Ba$_{3}$CdCr$_{4}$P$_{8}$O$_{32}$ (11$\bar{1}$) surface (P1, No. 1), from the bulk band edges
functional: ML-HSE06
ionisation energy: 7.95 eV

Pd$_{6}$YRhB$_{6}$O$_{18}$ (10$\bar{1}$1) surface (R$\bar{3}$, No. 148), from the bulk band edges
functional: ML-HSE06
ionisation energy: 6.76 eV